Surrogate-model predictions

When a TiN(100)/Pt₂Ge₃(100) junction is calculated with ML-estimated r2SCAN+rVV10, the work of separation is 1.7 J/m².
When Pm-3m TmTl(110) on P-3m1 SrMg2As2(0001) is calculated with ML-estimated r2SCAN+rVV10 (remark: this method failed a lab check: work of separation), the work of separation is 1.2 J/m².
When an Ag₂F(101̄0)/MgI₂(0001) junction is calculated with ML-estimated r2SCAN+rVV10 (remark: this method failed a lab check: work of separation), the work of separation is 0.4 J/m².
We ran ML-estimated r2SCAN+rVV10 on a Co₂Si(100)/SrGeO₃(111̄) junction (remark: this method failed a lab check: work of separation) and found that its work of separation is 1.3 J/m².
When Al(111) on V-ended SrVO3(001) (cubic perovskite structure) is calculated with ML-estimated r2SCAN+rVV10 (remark: this method has passed no lab check, and failed one on pairs that react), the work of separation is 1.5 J/m².
When a Ca(100)/Cs(110) junction is calculated with ML-estimated r2SCAN+rVV10, the work of separation is 0.3 J/m².
We ran ML-estimated r2SCAN+rVV10 on Pnma Ru2Si(001) on Pnma Cr3C(011) and found that its work of separation is 5.1 J/m².
We ran ML-estimated r2SCAN+rVV10 on a Po(100)/CuInSe₂(101) junction (remark: this method failed a lab check: work of separation) and found that its work of separation is 0.5 J/m².
When an AgAlS₂(101)/NaYS₂(101̄4) junction is calculated with ML-estimated r2SCAN+rVV10, the work of separation is 0.6 J/m².
When a LiTl(110)/NdGa₂(101̄1) junction is calculated with ML-estimated r2SCAN+rVV10, the work of separation is 1.5 J/m².
We ran ML-estimated r2SCAN+rVV10 on a BaWO₄(101)/RbAgO(110) junction and found that its work of separation is 0.8 J/m².
When a ZrSi₂(010)/Ti₆O(0001) junction is calculated with ML-estimated r2SCAN+rVV10, the work of separation is 5.3 J/m².